## a-ZrO2-Bi2O3 (molar ratio 77.3:22.7)
ML-DFT (r2SCAN) results
remark: a learned potential made the glass
static dielectric constant: 25.5